Estimates for ideal, clean interfaces

LiOH(001)/Ag2BaSnS4(001) was studied in ML-estimated r²SCAN+rVV10, where its work of separation equals 0.21 J/m².

the RuAl(110)/Si3N4(10−10) (α-silicon nitride structure) interface was studied in ML-estimated r²SCAN+rVV10 (remark: this method failed its lab check), where its work of separation equals 2.7 J/m².